Compound	Space group	Theory	Shear modulus of elasticity [GPa]
CuSi2MoIr4	P-1	ML-r2SCAN meta-GGA	104
LiGaSi	P63mc	ML-r2SCAN+rVV10	55
Ca3Ni2Pd2Sb4	Pm	ML-r2SCAN meta-GGA	30
Co10Be11Ru5	P4/mmm	ML-DFT (PBEsol)	129
AlTi3Nb2N3	P4/mmm	ML-r2SCAN meta-GGA	110
Ni2GaHf	P2/m	ML-r2SCAN meta-GGA	62
NaSrLi2GdH8	P3	ML-r2SCAN meta-GGA	25
In5Ge	Cmmm	ML-r2SCAN+rVV10	7